- Ga2Mn2O7 (gallium manganese oxide) (C2/m): ML-r²SCAN hole eff. mass 3 m₀
- YNb3(NO4)6 (R3): ML-r²SCAN hole eff. mass 29 m₀
- Sr3LaScN4 (P-1): ML-r²SCAN hole eff. mass 2.1 m₀
- CsInRe2Mo4O12 (P21/c): ML-r²SCAN hole eff. mass 4 m₀
- H17C12IN4 (P21): ML-r2SCAN+rVV10 hole eff. mass 8 m₀
- RbLuGeBr6 (P312): ML-r2SCAN+rVV10 hole eff. mass 12 m₀
- Cs2Gd2SeS3 (P3m1): ML-r2SCAN+rVV10 hole eff. mass 1.2 m₀
- Zn2Ga2O5 (I4/mmm): ML-r²SCAN hole eff. mass 1.7 m₀
- Pa(N2O4)2·2H2O (C2/c): ML-r2SCAN+rVV10 hole eff. mass 11 m₀
- La(SH)S (P21/m): ML-r²SCAN hole eff. mass 1.0 m₀
- Na2NbPN4 (I-4): ML-r²SCAN hole eff. mass 2.1 m₀
- HgPb3Br8 (mercury lead bromide) (R-3m): ML-r2SCAN+rVV10 hole eff. mass 1.9 m₀
- CaNi3Pt4O12 (calcium nickel platinum oxide) (C2): ML-r²SCAN hole eff. mass 5 m₀
- Sr2Mg(AcO3)2 (R-3m): ML-r²SCAN hole eff. mass 1.6 m₀
- C7H16F3VO3S (P-1): ML-r2SCAN+rVV10 hole eff. mass 24 m₀
- TiSn2O6 (Pbcn): ML-r²SCAN hole eff. mass 3 m₀
- ScTiSbS6 (Pna21): ML-r²SCAN hole eff. mass 1.1 m₀
- Sr2Zr4Ti3IrO18 (P-1): ML-r²SCAN hole eff. mass 12 m₀
- Cs3HfMo2(SO4)6 (P3): ML-r2SCAN+U hole eff. mass 30 m₀
- BaSr2CaCl8 (barium strontium calcium chloride) (Pmmm): ML-r2SCAN+rVV10 hole eff. mass 2.0 m₀
- NaAsP2H2O9 (P-1): ML-r²SCAN hole eff. mass 10 m₀
- AuBiF6 (gold bismuth fluoride) (P-1): ML-r²SCAN hole eff. mass 2.1 m₀
- Na2AlInTe4 (sodium aluminum indium telluride) (I-42d): ML-r2SCAN+rVV10 hole eff. mass 0.7 m₀
- C10H16Li4B2O10 (P-1): ML-r2SCAN+rVV10 hole eff. mass 13 m₀